Estimated by a model fitted to DFT

crystal & functional & work of separation W$_{sep}$ [J/m2] \\
\hline
fluorite-type NiSi$_2$ (111)/tetragonal YSi$_2$ (101) stack & surrogate r2SCAN+rVV10 & 2 \\
hexagonal WC (11$\bar{2}$0)/cubic Ir (110) stack & surrogate r2SCAN+rVV10 & 5.8 \\